Surrogate-model predictions:

ML-r2SCAN+rVV10 run on Ca2GdO3 (space group Immm), (101) surface finished: electron work function = 3.30 eV
ML-r2SCAN on a learned potential's paths run on Cu3MoO6 (space group C2/c), Cu migration by the interstitial mechanism, charge: 2, path: the easiest finished: E_mig = 0.56 eV
ML-HSE06 run on NaAl5ON5H (space group P-1), v_O center (remark: further charges may be stable) finished: ε(0/-) − Ev = 4.63 eV
ML-r2SCAN+rVV10 with HSE06 band edges run on HfSiS/monolayer WSi2N4 junction (remark: this method failed a lab check) finished: n-type Schottky barrier = 1.84 eV
ML-r²SCAN run on TiB2 (space group P6/mmm) finished: estimated VBM–CBM gap = 0.00 eV
ML-r²SCAN run on GdCo3P2 (space group Pmmn) finished: estimated VBM–CBM gap = 0.00 eV
ML-r²SCAN run on a-SiO2/a-HfO2 heterostructure with a ternary oxide interlayer of 75 cation% V and 25 cation% Ga (remark: a learned potential made the glass; this method failed a lab check; the HfO2 is largely crystalline) finished: change in threshold voltage = -0.105 V
ML-r²SCAN run on Rh3Ge7 (space group Im-3m), (111)-oriented surface finished: electron work function = 4.49 eV
ML-r2SCAN+D3 run on amorphous Ga3Ge5S25Te67 (remark: a learned potential made the glass) finished: estimated energy gap excluding band tails = 1.00 eV
ML-r2SCAN+rVV10 run on Mg3NiSn4N8 (space group I-42d), (110)-oriented surface finished: IP = 4.96 eV
ML-r²SCAN run on CaZrCl6 (space group P-31c) finished: estimated VBM–CBM gap = 4.11 eV
ML-r2SCAN+rVV10 with HSE06 band edges run on Ce(111)/rock salt-structured BaO(001) interface finished: n-type Schottky barrier = 0.04 eV
an ML model of a dielectric-dependent hybrid + spin-orbit coupling run on junction between β-AlGaO3 and β-AlGa0.75In0.25O3 grown on β-Al0.5Ga1.5O3(001) (remark: this method failed a lab check) finished: ΔEv (β-AlGaO3 relative to β-AlIn0.25Ga0.75O3) = -0.01 eV
ML-r²SCAN run on P4Se4 (space group I-42m) finished: elastic shear modulus = 4.55 GPa
ML-r2SCAN with HSE06's shift run on amorphous Ag21As50Ta29 (remark: a learned potential made the glass; this method failed a lab check) finished: estimated E_Tauc = 1.67 eV
ML-r2SCAN+rVV10 run on TiGa3(001)/PtAl(100) (remark: this method failed a lab check) finished: work per unit area to separate the interface into two free surfaces = 2.88 J/m2